Machine-learning estimates, not calculations

quartz (SiO2) (P3_221, No. 154), K_{Si}-Na_{i} pair by ML-estimated HSE06 -> binding energy Eb ((K_{Si}–Na_{i}) (q = +1) formed from K_{Si} (q = 0) + Na_{i} (q = +1), energy released on pairing) 1.31 eV
2H-WSe2, B_{W}-Zn_{W} pair by estimated HSE06 -> binding energy Eb ((B_{W}–Zn_{W}) (q = -2) formed from B_{W} (q = -1) + Zn_{W} (q = -1), energy released on pairing) 0.22 eV
monoclinic ZrO2, Ti_{Zr}-Ti_{Zr} pair by ML-predicted HSE06 -> binding energy Eb (neutral pair from neutral constituents, energy released on pairing) 0.11 eV
wurtzite GaN (P63mc), Mn on Ga's site next to S on N's site by ML-estimated HSE06 (remark: shallow levels aren't counted) -> (+/0) defect level above the top of the valence band 1.22 eV